Compound & Symmetry & Theory & Remark & Result \\
\hline
amorphous Si73Ni27 oxynitride with 48% N & - & ML-r²SCAN+rVV10 & a learned potential made the glass & average bond distance 1.789 Å \\
Sn4Pt2Ru & R-3m & ML-r2SCAN & - & reflectivity at the bottom of the spectral dip 48.6 % \\